Rough figures, taken from calculations and perturbed at random

At the approximate HSE06 level, F on O's site next to Y on Hf's site in HfO2 (space group Pca21) shows a pair binding energy (energy released on pairing) for F<sub>O</sub><sup>-1</sup> + Y<sub>Hf</sub><sup>-1</sup> -> (F<sub>O</sub>-Y<sub>Hf</sub>)<sup>-2</sup> of 0.09 eV. At the approximate HSE06 level, Sr on Hf's site next to Y on Hf's site in HfZrO4 (space group Pc) (an ordered alloy) (remark: the host may rearrange around Sr_Hf–Y_Hf(+2); the host may rearrange around Sr_Hf(+2)) shows a pair binding energy (energy released on pairing) for Sr<sub>Hf</sub><sup>+2</sup> + Y<sub>Hf</sub><sup>0</sup> -> (Sr<sub>Hf</sub>-Y<sub>Hf</sub>)<sup>+2</sup> of 0.6 eV. According to approximate HSE06, the Mg-C pair (Mg<sub>Si</sub>–C<sub>i</sub>) in 4H-silicon carbide (remark: Mg_Si–C_i can rearrange into a lower defect) has a pair binding energy (energy released on pairing) for Mg<sub>Si</sub><sup>-1</sup> + C<sub>i</sub><sup>+1</sup> -> (Mg<sub>Si</sub>-C<sub>i</sub>)<sup>0</sup> of 2.54 eV.